Values estimated by a neural network for possibly hypothetical materials (not simulated directly)

Zr2B4RuRh (space group No. 20) was studied in ML-DFT (r2SCAN), where its absorption of a small sphere in water (700 to 1350 nm) equals 4.18 μm²/μm³. SrHf6Al2Pd10Pt (space group No. 119) was studied in ML-DFT (r2SCAN), where its resistivity times mean free path along best axis equals 16.9 ×10⁻¹⁶ Ω m².